Learned estimates of DFT results for materials that may not exist.

crystal & method & remark & Φ$_{Bn}$ [eV] \\
\hline
H-terminated diamond(001) covered by MoPt$_{2}$Si$_{3}$ & ML-r2SCAN with HSE06 band edges & this method failed a lab check & 4.9 \\
silicon(001) covered by Hf$_{2}$Cu & ML-r2SCAN with HSE06 band edges & this method failed a lab check & 0.3 \\
TiGa3 on diamond(111) & ML-r2SCAN with HSE06 band edges & this method failed a lab check & 4.1 \\
boron arsenide (001) covered by LaIr$_{2}$ & ML-r2SCAN with HSE06 band edges & this method failed a lab check & 1.3 \\
IrSn on 6H-SiC(000-1) & ML-r2SCAN with HSE06 band edges & this method failed a lab check & 1.2 \\
silicon(111) covered by PtSn$_{2}$, with segregated B & ML-r2SCAN with HSE06 band edges & this method failed a lab check & 0.9 \\
O-terminated diamond(001) covered by VSn$_{2}$ & ML-r2SCAN with HSE06 band edges & this method failed a lab check & 3.3 \\
In$_{2}$AsP(001) covered by YIn$_{3}$ & ML-r2SCAN with HSE06 band edges & this method failed a lab check & -0.4 \\
ZrNi on InGaP2(110) & ML-r2SCAN with HSE06 band edges & this method failed a lab check & 0.8 \\
boron phosphide (001) covered by TaV$_{2}$ & ML-r2SCAN with HSE06 band edges & this method failed a lab check & 0.9 \\
zinc sulfide (110) covered by VRh$_{3}$ & ML-r2SCAN with HSE06 band edges & this method failed a lab check & 1.3 \\
Mg5Ga2 on β-Ga2O3(-201) & ML-r2SCAN with HSE06 band edges & this method failed a lab check & -0.3 \\
Au3Cu on InAlAs2(110) & ML-r2SCAN with HSE06 band edges & this method failed a lab check & 0.7 \\
diamond(110) covered by calcium monosilicide & ML-r2SCAN with HSE06 band edges & this method failed a lab check & 4.0 \\
aluminum arsenide (001) covered by PtSb & ML-r2SCAN with HSE06 band edges & this method failed a lab check & 1.0 \\
Ni2In on 6H-SiC(0001) & ML-r2SCAN with HSE06 band edges & this method failed a lab check & 1.1 \\
boron phosphide (001) covered by PtSn$_{2}$ & ML-r2SCAN with HSE06 band edges & this method failed a lab check & 1.2 \\
Ga$_{2}$AsSb(001) covered by VPt$_{3}$ & ML-r2SCAN with HSE06 band edges & this method failed a lab check & 0.2 \\
silicon(111) covered by indium bismuthide, with segregated P & ML-r2SCAN with HSE06 band edges & this method failed a lab check & 0.5 \\
Zr3Ir on ZnSe(110) & ML-r2SCAN with HSE06 band edges & this method failed a lab check & 0.5 \\
gallium nitride (10$\bar{1}$0) covered by Mo$_{3}$Os & ML-r2SCAN with HSE06 band edges & this method failed a lab check & 1.0 \\
NbC on GaN(10-10) & ML-r2SCAN with HSE06 band edges & this method failed a lab check & 0.7 \\
SiGe(001) covered by Ca$_{5}$Au$_{2}$ & ML-r2SCAN with HSE06 band edges & this method failed a lab check & 0.3 \\
silicon(001) covered by Mg$_{2}$Au, with segregated Er & ML-r2SCAN with HSE06 band edges & this method failed a lab check; 4f levels left out & 0.3 \\
zinc oxide (000$\bar{1}$) covered by CaMg$_{2}$ & ML-r2SCAN with HSE06 band edges & this method failed a lab check & -0.1 \\
cadmium telluride (110) covered by LaIr$_{2}$ & ML-r2SCAN with HSE06 band edges & this method failed a lab check & -0.1 \\
ZrPt3 on α-Ga2O3(0001) & ML-r2SCAN with HSE06 band edges & this method failed a lab check & 0.8 \\
4H-SiC(000$\bar{1}$) covered by YPd$_{3}$ & ML-r2SCAN with HSE06 band edges & this method failed a lab check & 1.5 \\
4H-SiC(0001) covered by PdSn$_{4}$ & ML-r2SCAN with HSE06 band edges & this method failed a lab check & 1.4 \\
germanium(111) covered by chromium monoboride & ML-r2SCAN with HSE06 band edges & this method failed a lab check & 0.6 \\
germanium(110) covered by Nb$_{3}$Rh & ML-r2SCAN with HSE06 band edges & this method failed a lab check & 0.5 \\
TiC on 4H-SiC(0001) & ML-r2SCAN with HSE06 band edges & this method failed a lab check & 1.3 \\